Approximate values: calculated results with some random noise added.

According to approximate r2SCAN+rVV10 with HSE06 band edges, the electron barrier from the lower sheet into the upper for BiOI/GeI₂ bilayer equals -1.40 eV.
In this work, the unrelaxed work of separation for PdS₂ monolayer supported on TaN(110) (remark: the sheet didn't stay whole) at the approximate r2SCAN+rVV10 level is about 3.2 J/m².
The approximate r2SCAN value of the segregation energy (from the interior of Si0.25Ge0.75) for N substituting for Ge or Si at the interface of Ge grown on Si₀.₂₅Ge₀.₇₅(001) (0.79 x 10^14 cm^-2) (remark: another sort of site lies lower; the alloy is an ordered stand-in) is -0.1 eV.
We consider NbB₂(10-11) [P6/mmm] on an AgGaTe₂(110) [I-42d] substrate (remark: this method failed a lab check: a barrier's change between two metals on one substrate), for which the approximate r2SCAN+rVV10 with HSE06 band edges electron barrier is -0.18 eV.
Here the segregation energy from the bulk for Ga for Si in plane 4 (site 1, with 4 Si as neighbours) at a contact of amorphous Ti0.50Si0.50 on Si, sample 11 is given by approximate r2SCAN (VASP, relaxed, k points: 4, spin orbit: False) as about -1.0 eV.
As for calcium at the zirconium position adjacent to yttrium at the zirconium position in baddeleyite (ZrO₂) (remark: the host may rearrange around Ca_Zr–Y_Zr(0); the host may rearrange around Ca_Zr(0)), the binding energy (positive if they attract) (Ca_Zr(0) + Y_Zr(0) → Ca_Zr–Y_Zr(0)) with approximate HSE06 comes out at 0.7 eV.
The approximate r2SCAN prediction for the migration barrier (in all three dimensions) of Si migration by the vacancy mechanism in Y2O3 (Ia-3, bixbyite, on Y's site, paired with a vacancy of Y, charge -2) is 2.6 eV.
Density functional theory with approximate r2SCAN (VASP, unrelaxed, k points: 2) puts the shift of the electron barrier for the B-doped a-Ti₀.₅₀Si₀.₅₀/Si contact (sample 10, dopant on Si site 2 in plane 5, with 4 Si neighbors) at about 1.21 eV.
Result for nitrogen at the sulfur position adjacent to tantalum at the molybdenum position in molybdenite (MoS₂) (No. 194), approximate r2SCAN level, lowest energy found relative to the nearest pair (charge -2, 5.08 Å apart): about -0.01 eV.
In the approximate r2SCAN description of bismuth occupying the arsenic site at the boundary between the Al₀.₅Ga₀.₅As layer and the underlying GaAs(001) (0.78 x 10^14 cm^-2), the segregation energy (from the interior of GaAs) is 0.1 eV.
For the transition level above valence band (+5/+4) of N on O's site next to W on In's site in bixbyite In2O3 (Ia-3) (remark: the host may rearrange around N_O–W_In(+5); N_O–W_In(+5) may not be converged), approximate HSE06 yields about -0.38 eV.
